Surrogate-model predictions

According to ML-HSE06, Ga on Ca's site next to a vacancy of F in CaF2 (space group Fm-3m) has an E_bind for (Ga_Ca-Vac_F)^3- from Ga_Ca^2- + Vac_F^- (isolated defects minus complex) of 1.23 eV.

According to ML-estimated HSE06, N at the O position paired with Zn at the Si position (N_O–Zn_Si) in alpha-quartz silicon dioxide has an E_bind for (N_O-Zn_Si)^3- from N_O^- + Zn_Si^2- (isolated defects minus complex) of -1.99 eV.